Estimates for ideal, clean interfaces

Calculations on a film of La2BiO2(101) on tungsten disilicide (001) with surrogate r2SCAN+rVV10 yield a W_sep of 1.7 J m⁻².
With surrogate r2SCAN+rVV10, we obtain for a film of zirconium digermanide (010) on potassium triselenide (010) (remark: this method failed a lab check: work of separation) a W_sep of 1.9 J m⁻².
With surrogate r2SCAN+rVV10, we obtain for a film of CuAl(001) on barium oxide (100) (remark: this method failed a lab check: work of separation) a W_sep of 1.3 J m⁻².
Calculations on P-62m TaN(10-10) on Fddd Ag2SO4(001) with surrogate r2SCAN+rVV10 (remark: this method failed a lab check: work of separation) yield a W_sep of 2.6 J m⁻².
Calculations on a film of tantalum digermanide (0001) on cesium(110) with surrogate r2SCAN+rVV10 yield a W_sep of 1 J m⁻².
Calculations on P63/mmc Tm(10-10) on P-3m1 BaMg2As2(10-11) with surrogate r2SCAN+rVV10 (remark: this method failed a lab check: work of separation) yield a W_sep of 1.4 J m⁻².
Calculations on Pm-3m MgAu(111) on P4/mmm CoPt(101) with surrogate r2SCAN+rVV10 yield a W_sep of 2.7 J m⁻².
Calculations on a film of PdCu3(100) on zirconium silicon sulfide (001) with surrogate r2SCAN+rVV10 yield a W_sep of 1.6 J m⁻².
With surrogate r2SCAN+rVV10, we obtain for a film of vanadium monoboride (010) on sodium(110) a W_sep of 1.5 J m⁻².
Calculations on Fd-3m YPt2(110) on P63/mmc Ti2GaC(0001) with surrogate r2SCAN+rVV10 yield a W_sep of 4.4 J m⁻².
Calculations on I41/a BaMoO4(112) on I222 Ag2BaSnS4(100) with surrogate r2SCAN+rVV10 yield a W_sep of 0.8 J m⁻².
With surrogate r2SCAN+rVV10, we obtain for the tungsten trioxide (001)–yttrium(0001) interface (remark: this method failed a lab check: a work of adhesion's change between two substrates) a W_sep of 3.8 J m⁻².
Calculations on a film of tin(100) on zirconium diboride (10-11) with surrogate r2SCAN+rVV10 yield a W_sep of 2 J m⁻².
With surrogate r2SCAN+rVV10, we obtain for the TiO2-ended barium titanate (001)–iridium(111) interface (remark: this method failed a lab check: a work of adhesion's change between two substrates) a W_sep of 1.7 J m⁻².
Calculations on the WSi-ended pentatungsten trisilicide (110)–sodium(110) interface with surrogate r2SCAN+rVV10 (remark: this method has passed no lab check, and failed one on pairs that react) yield a W_sep of 1.5 J m⁻².
With surrogate r2SCAN+rVV10, we obtain for a film of SrGa4(101) on ScNi2(110) a W_sep of 3.1 J m⁻².